Estimates from a network trained on simulations (not simulated directly).

AuSn on Si(111), with segregated Pd by ML-r2SCAN with HSE06 band edges (remark: this method failed a lab check) => EF − Ev at the interface 0.4 eV
ordered Sr0.5Ca0.5Ag3 (Pmm2, no. 25) by ML-r2SCAN => T_vis of a 10 nm film 45 %
ScTe (10-11)/hexagonal CdSe (11-20) by ML-r2SCAN+rVV10 => minimum interfacial distance 2.6 Å
Cs2Zr(NH2)6 (R-3c, no. 167) by ML-r2SCAN => speed of longitudinal sound waves 3.3 km/s